Estimated by a model fitted to DFT

| formula | space group | system | method | remark | result |
|---|---|---|---|---|---|
| monoclinic ZrO2 | - | substitutional In on the Zr site as a nearest neighbour of one Mg atom in place of a host Zr atom | ML-predicted HSE06 | - | binding energy (positive if they attract) (In_Zr(0) + Mg_Zr(+1) → In_Zr–Mg_Zr(+1)) 0.79 eV |
| diamond | - | chlorine atom occupying a carbon site paired with silicon at a carbon site | ML-HSE06 | shallow levels aren't counted | depth of the 0/-1 level below the CBM 1.02 eV |
| Hf0.5Zr0.5O2 in hafnia's polar orthorhombic form, with Hf and Zr in alternate (001) planes | - | N_O substitution beside a Cd_Hf substitution | ML-HSE06 | - | binding energy (positive if they attract) (Cd_Hf(-2) + N_O(+1) → Cd_Hf–N_O(-1)) 0.87 eV |
| monoclinic HfO2 | P21/c | complex of S at an O site and a K atom at an interstitial site | ML-HSE06 | - | binding energy for E_F pinned at the host's own trapped hole's level -1.71 eV |
| α-quartz SiO2 | - | Y at a Si site beside a P_Si substitution | surrogate HSE06 | - | binding energy evaluated at the conduction band's bottom 0.35 eV |
| zinc-blende InP | F-43m | O on P's site next to Te on P's site | surrogate HSE06 | shallow levels aren't counted | energy of the +2/+1 transition above the valence band top 0.85 eV |
| wurtzite GaN | - | Y_Ga-Fe_i complex | ML-HSE06 | - | neutral-state association energy 0.29 eV |
| argutite (GeO2) | - | N substituting for O in the first coordination shell of an interstitial Mn atom | ML-estimated HSE06 | shallow levels aren't counted | transition level for +3/+2 relative to the VBM 1.01 eV |
| fcc Au | - | Be(Au) diffusing via V(Au) | ML-r2SCAN | - | migration barrier 0.5 eV |
| rutile SnO2 | P42/mnm | Ga_Sn-Li_i complex | ML-estimated HSE06 | shallow levels aren't counted | transition level above valence band (+1/0) 0.3 eV |
| diamond cubic Si | Fd-3m | silver at a silicon site paired with a manganese atom at an interstitial site | estimated HSE06 | - | association energy for Ag_Si(-1) + Mn_i(0) → Ag_Si–Mn_i(-1) 1.85 eV |
| cubic In2O3 | - | Al at a site normally held by In paired with one S atom in place of a host O atom at nearest-neighbour distance | ML-estimated HSE06 | - | defect-pair binding energy for Al_In(0) + S_O(+2) → Al_In–S_O(+2) 0.76 eV |
| β-Si3N4 | - | V_Si defect and K at an interstitial site side by side | surrogate HSE06 | shallow levels aren't counted | CBM-referenced depth of ε(0/-1) 4.75 eV |
| 2H-AlN | - | single Ti atom replacing Al adjacent to interstitial C | surrogate HSE06 | - | defect-pair binding energy for Ti_Al(0) + C_i(-1) → Ti_Al–C_i(-1) 2.19 eV |
| diamond-cubic Ge | Fd-3m | Pd substituting for Ge next to an extra, interstitial Na atom | surrogate HSE06 | - | defect-pair binding energy for Pd_Ge(-1) + Na_i(+1) → Pd_Ge–Na_i(0) 0.45 eV |
| 3C-SiC | - | Ge-on-Si substitution immediately neighbouring Y substituting for C | estimated HSE06 | - | binding energy at E_F = the valence band's top 0.26 eV |